Output of a DFT surrogate for real and hypothetical materials.

Sn6SbAs2Se3 (C2/m)
functional: ML-r2SCAN+rVV10
product of resistivity and electron mean free path along the most favourable axis: 15.1 ×10⁻¹⁶ Ω m²

BaVSe3 (P6_3/mmc)
functional: ML-r²SCAN
product of resistivity and electron mean free path along the most favourable axis: 35.7 ×10⁻¹⁶ Ω m²

Ti2Ta4V (P-1)
functional: ML-r²SCAN
product of resistivity and electron mean free path along the most favourable axis: 9.3 ×10⁻¹⁶ Ω m²

Ca6Zr4B2Ru2N9 (Cmcm)
functional: ML-r²SCAN
product of resistivity and electron mean free path along the most favourable axis: 24.6 ×10⁻¹⁶ Ω m²

Mg6Te2Pt9Rh2 (Cmmm)
functional: ML-r²SCAN
product of resistivity and electron mean free path along the most favourable axis: 14.4 ×10⁻¹⁶ Ω m²

La4InSb (C2/c)
functional: ML-r²SCAN
product of resistivity and electron mean free path along the most favourable axis: 24.9 ×10⁻¹⁶ Ω m²

Mg4Au5Al (P4/mmm)
functional: ML-r²SCAN
product of resistivity and electron mean free path along the most favourable axis: 9.8 ×10⁻¹⁶ Ω m²

RhRuAsO6 (P-31c)
functional: ML-r²SCAN
product of resistivity and electron mean free path along the most favourable axis: 43.8 ×10⁻¹⁶ Ω m²

La2Co4Ir15Pt4 (I4/mmm)
functional: ML-r²SCAN
product of resistivity and electron mean free path along the most favourable axis: 10.3 ×10⁻¹⁶ Ω m²

CaBaNi6Pd2B2 (P4/mmm)
functional: ML-r²SCAN
product of resistivity and electron mean free path along the most favourable axis: 16.4 ×10⁻¹⁶ Ω m²

Sc2Cu2Se (R-3m)
functional: ML-r²SCAN
product of resistivity and electron mean free path along the most favourable axis: 13.1 ×10⁻¹⁶ Ω m²

Ti2RuPd (P4/mmm)
functional: ML-r²SCAN
product of resistivity and electron mean free path along the most favourable axis: 7.8 ×10⁻¹⁶ Ω m²

Al2ReNi18B17 (Cmcm)
functional: ML-r²SCAN
product of resistivity and electron mean free path along the most favourable axis: 16.6 ×10⁻¹⁶ Ω m²

Co3NSe8 (C2/m)
functional: ML-r2SCAN+rVV10
product of resistivity and electron mean free path along the most favourable axis: 15.5 ×10⁻¹⁶ Ω m²

BaSrRu3 (Cmcm)
functional: ML-r²SCAN
product of resistivity and electron mean free path along the most favourable axis: 12.2 ×10⁻¹⁶ Ω m²

La2Ga (Pnma)
functional: ML-r²SCAN
product of resistivity and electron mean free path along the most favourable axis: 26.6 ×10⁻¹⁶ Ω m²

La2PdZn3 (Pmm2)
functional: ML-r²SCAN
product of resistivity and electron mean free path along the most favourable axis: 14.0 ×10⁻¹⁶ Ω m²

YAl2Ni6C4 (Imm2)
functional: ML-r²SCAN
product of resistivity and electron mean free path along the most favourable axis: 15.3 ×10⁻¹⁶ Ω m²

Sc2Pd5Pt (Pbam)
functional: ML-r²SCAN
product of resistivity and electron mean free path along the most favourable axis: 11.8 ×10⁻¹⁶ Ω m²

Laves phase Mg2Cu3Si
functional: ML-r²SCAN
product of resistivity and electron mean free path along the most favourable axis: 11.2 ×10⁻¹⁶ Ω m²

AgB2Se4 (Pbam)
functional: ML-r²SCAN
product of resistivity and electron mean free path along the most favourable axis: 18.9 ×10⁻¹⁶ Ω m²

Sr2La16Co3Ir (P-31m)
functional: ML-r²SCAN
product of resistivity and electron mean free path along the most favourable axis: 29.5 ×10⁻¹⁶ Ω m²

Y2Sc3 (I4/mmm)
functional: ML-r²SCAN
product of resistivity and electron mean free path along the most favourable axis: 18.2 ×10⁻¹⁶ Ω m²

Y3Fe7Al2 (R-3m)
functional: ML-r²SCAN
product of resistivity and electron mean free path along the most favourable axis: 18.4 ×10⁻¹⁶ Ω m²

La2MgPt4O3 (P-4m2)
functional: ML-r²SCAN
product of resistivity and electron mean free path along the most favourable axis: 17.3 ×10⁻¹⁶ Ω m²

RuAgSb4 (I4/mcm)
functional: ML-r²SCAN
product of resistivity and electron mean free path along the most favourable axis: 18.8 ×10⁻¹⁶ Ω m²

Sr2Rh8As (Amm2)
functional: ML-r²SCAN
product of resistivity and electron mean free path along the most favourable axis: 11.7 ×10⁻¹⁶ Ω m²

Cu6PAg (P-6m2)
functional: ML-r²SCAN
product of resistivity and electron mean free path along the most favourable axis: 10.3 ×10⁻¹⁶ Ω m²

MnTe2 (P-6m2)
functional: ML-r2SCAN+rVV10
product of resistivity and electron mean free path along the most favourable axis: 26.5 ×10⁻¹⁶ Ω m²

Al7Ga2Rh2Au2 (Immm)
functional: ML-r²SCAN
product of resistivity and electron mean free path along the most favourable axis: 13.8 ×10⁻¹⁶ Ω m²

Ag2Pt14Te9 (I4/m)
functional: ML-r²SCAN
product of resistivity and electron mean free path along the most favourable axis: 22.3 ×10⁻¹⁶ Ω m²

Y8Sc4Ga14CoPd24 (P2)
functional: ML-r²SCAN
product of resistivity and electron mean free path along the most favourable axis: 18.6 ×10⁻¹⁶ Ω m²